formula & method & interfacial energy per unit area (γ$_{int}$) [J/m2] \\
\hline
AuPb2 on O-terminated diamond(110) & ML-r²SCAN & 1.8 \\
HfPd$_{3}$ contact on aluminum nitride (0001) & ML-r²SCAN & 2.2 \\
IrGe contact on zinc selenide (110) & ML-r²SCAN & 1.3 \\
trinickel boride contact on diamond(111) & ML-r²SCAN & 3.5 \\
niobium contact on β-Ga$_{2}$O$_{3}$(001) & ML-r²SCAN & -1.2 \\
Ni$_{3}$Ga contact on SiGe(001) & ML-r²SCAN & 0.3 \\
Zr$_{2}$Rh contact on gallium arsenide (001) & ML-r²SCAN & -0.4 \\
La$_{3}$Sn$_{7}$ contact on germanium(110) & ML-r²SCAN & 0.2 \\